Estimates, from a fitted model

# ML-estimated fundamental gap [eV]; ML-estimated CTE [10⁻⁶/K]; ML-estimated formation enthalpy [eV/atom]; ML-estimated highest zone-centre phonon frequency [cm⁻¹]; ML-estimated bulk modulus [GPa]
InCu0.45Te1.8Ag0.5O0.2 (I-42d) | 0.79 8.6 -0.36 325 43.1
AgRhSiS4 | 1.73 9.9 -0.59 537 75
Zn₆O₅Br₂ | 3.67 9.6 -1.63 626 76
Tm₉Y₃Mn₂S₂₀ | 1.84 11.0 -2.15 360 78
BaRh₂O₄ (Fd-3m) | 1.73 7.9 -1.64 609 133
Sr₀.₂Mg₀.₈B₆ (Pm-3m) | 1.57 4.7 -0.25 1158 163
Cu₀.₇Zn₀.₃AlO₂ | 3.34 7.0 -2.46 779 180
SbTeIr | 0.64 7.7 -0.51 224 139
BaFe₄NiO₈ | 1.86 9.6 -1.91 763 127
SiAg₂Te₄ | 0.72 18.1 -0.14 383 27.7
Fe₄LiO₁₂Ta₃ | 1.95 8.6 -2.41 827 159
Sn₀.₀₁Pb₀.₉₉O | 2.23 19.3 -1.14 439 23.2
Nd6Co(SiO7)2 | 3.30 9.0 -3.43 898 132
RbAlAs₄O₁₂ | 4.68 10.5 -1.83 1019 49.1
VTe₃Si | 0.39 12.2 -0.39 510 36.5
Li₂CTeO₆ | 4.52 20.9 -1.71 1315 69
InAs0.95Bi0.05 (F-43m) | 0.31 4.7 -0.26 218 59
Al₀.₉₅In₀.₀₅Se | 2.34 12.6 -0.91 444 31.5
Ba₀.₃Sr₀.₁Ca₀.₃Co₀.₃MoO₄ | 2.27 11.9 -2.36 939 65
CsInPb₁.₆Ba₀.₄S₆ | 2.03 17.8 -0.78 392 23.4
HgBr₁.₉₂I₀.₀₈ | 3.26 36.1 -0.57 234 13.5
GaTe₀.₇₅Se₀.₂₅ | 1.54 12.3 -0.60 289 35.1
Ba₂YbRe₀.₅Ru₀.₅O₆ | 1.26 9.7 -2.83 796 132
EuErAgS₃ | 2.02 11.8 -1.86 268 59
CuNi(CS)4 | 1.54 12.6 0.13 1484 36.7
Tb₂SnO₅ | 4.16 8.2 -3.20 715 140
TlPPbSe₄ | 1.61 18.5 -0.35 439 22.2
NaSm₂SbO₆ | 4.22 11.1 -2.88 689 117
Tb2Cr3O12 | 2.34 8.7 -2.43 980 58
Zn₆O₅Cl₂ | 3.65 8.6 -1.71 644 77
Cu₂Zn₀.₉₁Hg₀.₀₉SnS₄ | 1.40 9.2 -0.57 359 70
SbKOSe | 1.99 24.5 -1.18 620 24.4